Machine-learning estimates, not calculations

hexagonal La2O3, 1NN complex of Al occupying one La site with Fe at a site normally held by La by estimated HSE06 (remark: shallow levels aren't counted) => distance of the +2/+1 level below the conduction band 4.64 eV
rutile GeO2 (P42/mnm), niobium atom occupying a germanium site paired with a potassium interstitial by estimated HSE06 (remark: shallow levels aren't counted) => +2/0 transition level relative to the CBM (downward) 0.01 eV
zircon-type HfSiO4, Al in place of one Si atom paired with substitutional C on the Si sublattice by surrogate HSE06 (remark: shallow levels aren't counted) => charge transition level (0/-1) below the conduction band minimum 5.85 eV
2H-MoS2, Mg on the Mo site paired with N replacing a S atom by ML-estimated HSE06 (remark: shallow levels aren't counted) => CBM-referenced depth of ε(0/-1) 1.27 eV
β-Si3N4 (P63/m), Te_N-Ti_Si complex by estimated HSE06 (remark: shallow levels aren't counted) => transition level below conduction band (-1/-2) 0.25 eV
polar orthorhombic HfO2, Zr on Hf's site next to interstitial Cr by estimated HSE06 (remark: shallow levels aren't counted) => energy of the +4/+3 transition below the conduction band bottom 4.81 eV
wurtzite ZnO, nearest-neighbor pair of substitutional Li on the Zn sublattice and As substituting for O by estimated HSE06 (remark: shallow levels aren't counted) => charge transition level (+4/+2) below the conduction band minimum 1.83 eV
In0.5Ga0.5As, with In and Ga in alternate (001) planes (the real alloy is mostly random), nearest-neighbour pair of an interstitial Na atom and the W-on-Ga substitution by ML-estimated HSE06 (remark: shallow levels aren't counted) => +2/0 thermodynamic level below the CBM 0.07 eV
HfZrO4 (Pc), Be at an interstitial site next to La at a site normally held by Zr, an ordered alloy by ML-predicted HSE06 (remark: shallow levels aren't counted) => depth of the +1/-1 level below the CBM 1.14 eV
bixbyite In2O3, F at an interstitial site and Cd substituting for In on neighbouring sites by ML-predicted HSE06 (remark: shallow levels aren't counted) => E_C − ε(0/-1) 1.67 eV
4H-SiC, gallium-for-silicon substitution neighboring a vanadium-for-silicon substitution by ML-HSE06 (remark: shallow levels aren't counted) => transition level below conduction band (0/-1) 1.57 eV
rutile TiO2 (P42/mnm), As_O-N_i pair by ML-estimated HSE06 (remark: shallow levels aren't counted) => +4/+2 transition level relative to the CBM (downward) 1.58 eV
monoclinic ZrO2 (P21/c), complex of a C atom at an interstitial site and interstitial K by estimated HSE06 (remark: shallow levels aren't counted) => +5/+2 thermodynamic level below the CBM 2.58 eV
zinc-blende CdTe, Li on Cd's site next to a vacancy of Cd by surrogate HSE06 (remark: shallow levels aren't counted) => depth of the 0/-1 level below the CBM 1.41 eV
diamond cubic Si (Fd-3m), nearest-neighbour pair of one Pt atom in place of a host Si atom and Mn at an interstitial site by surrogate HSE06 (remark: shallow levels aren't counted) => +2/+1 level below the conduction band minimum 1.1 eV
α-quartz SiO2 (P3221), K interstitial beside an As_Si substitution by ML-HSE06 (remark: shallow levels aren't counted) => depth of the 0/-2 level below the CBM 0.68 eV
zinc-blende InP, missing phosphorus atom beside chlorine at a phosphorus site by ML-HSE06 (remark: shallow levels aren't counted) => +1/0 thermodynamic level below the CBM 0.07 eV
zinc-blende GaSb (F-43m), Mo on Ga's site next to Te on Sb's site by ML-HSE06 (remark: shallow levels aren't counted) => transition level below conduction band (+2/+1) 0.67 eV
h-BN (P63/mmc), Al on B's site next to Sr on B's site by ML-HSE06 (remark: shallow levels aren't counted) => -1/-2 level below the conduction band minimum 0.12 eV
InGaZnO4 (P2/m), Sb_Zn-V_Zn pair, an ordered alloy by ML-estimated HSE06 (remark: shallow levels aren't counted) => E_C − ε(+3/+2) 2.82 eV
α-Al2O3, W on Al's site next to interstitial Cl by estimated HSE06 (remark: shallow levels aren't counted) => transition level below conduction band (+3/+2) 6.07 eV